| Compound | Symmetry | Case | Method | Result |
|---|---|---|---|---|
| TiAu | P4/nmm | (001) slab | ML-RPBE | RPBE-calculated oxygen adsorption energy ΔE_O* 0.56 eV |
| hexagonal Al5C3N(0001)/rhombohedral Bi2Se3(0001) | - | - | ML-r²SCAN+rVV10 with HSE06 band edges | valence band offset E_v(Al5C3N) − E_v(Bi2Se3) 0.71 eV |